Surrogate-model predictions

When C on N's site next to interstitial Fe in sinoite (Si2N2O) is calculated with surrogate HSE06 (remark: shallow levels aren't counted), the ε(0/-1) − E_V is 4.7 eV.
We ran ML-HSE06 on Ta substituting for W paired with Zn at a W site in bulk 2H-WSe2 (remark: shallow levels aren't counted) and found that its -2/-3 ionization level above the VBM is 1.23 eV.
When Ga on As's site next to interstitial F in zinc-blende GaAs is calculated with ML-predicted HSE06 (remark: shallow levels aren't counted), the transition level above valence band (+1/0) is 0.29 eV.
When the Fe_W-Si_S complex in 2H-WS2 in P63/mmc is calculated with surrogate HSE06 (remark: shallow levels aren't counted), the transition level above valence band (-1/-2) is 1.34 eV.
We ran surrogate HSE06 on niobium substituting for silicon paired with silicon in place of one carbon atom in 4H-SiC (remark: shallow levels aren't counted) and found that its energy of the +1/0 transition above the valence band top is 1.84 eV.
When Sr on Al's site next to Ti on La's site in rhombohedral perovskite LaAlO3 is calculated with ML-HSE06 (remark: shallow levels aren't counted), the transition level above valence band (0/-1) is 3.46 eV.
We ran ML-predicted HSE06 on a complex of a P_Ge substitution and a lithium atom at an interstitial site in diamond-cubic Ge (remark: shallow levels aren't counted) and found that its transition level above valence band (+2/0) is 0.55 eV.
When the 1NN complex of one Mg atom in place of a host B atom with P at a site normally held by B in cubic BAs in F-43m is calculated with surrogate HSE06 (remark: shallow levels aren't counted), the ε(0/-1) − E_V is 1.65 eV.
We ran estimated HSE06 on F on O's site next to Na on Hf's site in monoclinic HfO2 (remark: shallow levels aren't counted) and found that its transition level above valence band (+1/0) is 0.61 eV.
When Si on the Ge sublattice and Mo occupying one Ge site on neighbouring sites in quartz-type GeO2 is calculated with ML-HSE06 (remark: shallow levels aren't counted), the (+1/0) level measured from the valence band maximum is 3.15 eV.
We ran ML-predicted HSE06 on one Mg atom in place of a host Ti atom as a nearest neighbour of a single Ge atom replacing Ti in anatase TiO2 in I41/amd (remark: shallow levels aren't counted) and found that its +1/0 ionization level above the VBM is 0.81 eV.
We ran ML-estimated HSE06 on an empty Sb lattice site immediately neighbouring the Ge-on-Ga substitution in zinc-blende GaSb (remark: shallow levels aren't counted) and found that its transition level for 0/-1 relative to the VBM is 0.62 eV.